Formula & Space group & Functional & Lowest photon energy with direct absorption coefficient α$_{dir}$ ≥ 1 μm⁻¹ [eV] \\
\hline
rubidium aluminum vanadium selenide Rb$_{3}$Al$_{2}$VSe$_{6}$ & C2/m, no. 12 & ML-r²SCAN shifted to the HSE06 gap & 2.08 \\
C$_{5}$H$_{3}$NOS & P2$_{1}$/c, no. 14 & ML-r²SCAN+rVV10 shifted to the HSE06 gap & 3.32 \\
PdMgF4 & Cmc21 & ML-r²SCAN+U shifted to the HSE06 gap & 3.81 \\
RbReO3Te & P21/c & ML-r²SCAN shifted to the HSE06 gap & 2.70 \\
CsRbBa$_{4}$Ac$_{2}$F$_{16}$ & C2, no. 5 & ML-r²SCAN shifted to the HSE06 gap & 8.61 \\
gallium bismuth gold oxide Ga$_{2}$BiAuO$_{6}$ & P$\bar{1}$, no. 2 & ML-r²SCAN shifted to the HSE06 gap & 3.07 \\
calcium manganese germanide CaMnGe & P4/nmm, no. 129 & ML-r²SCAN shifted to the HSE06 gap & 0.73 \\
Ba$_{5}$Sn$_{3}$Se$_{5}$S$_{5}$ & P4bm, no. 100 & ML-r²SCAN+rVV10 shifted to the HSE06 gap & 2.49 \\
barium praseodymium scandium telluride BaPrScTe$_{4}$ & I4mm, no. 107 & ML-r²SCAN shifted to the HSE06 gap & 1.62 \\
S$_{2}$H$_{11}$P$_{9}$O$_{8}$ & Cc, no. 9 & ML-r²SCAN+rVV10 shifted to the HSE06 gap & 4.83 \\
francium silver chloride Fr$_{2}$AgCl$_{7}$ & I4/mmm, no. 139 & ML-r²SCAN+rVV10 shifted to the HSE06 gap & 1.78 \\
SrCrCoP5OsO21 & P1 & ML-r²SCAN+U shifted to the HSE06 gap & 1.53 \\